Compound & Method & Interface energy per unit area [J m-2] \\
\hline
diamond(110)–YB$_{12}$ interface & ML-r²SCAN & 3.5 \\